Machine-learning estimates

With ML-r2SCAN meta-GGA, we obtain for the a-SiO2/a-HfO2 interface with Po–Ta oxide interlayer (cation ratio 75:25) (remark: a learned potential made the glass; this method failed a lab check; the HfO2 is largely crystalline) a ΔVT of -0.86 V.